an ML model of a dielectric-dependent hybrid + SOC gives β-AlGaO3/β-Al0.75In0.25GaO3 on β-Al0.25Ga1.75O3(001) (remark: this method failed a lab check) a VBO (first layer relative to the second layer) of -0.09 eV.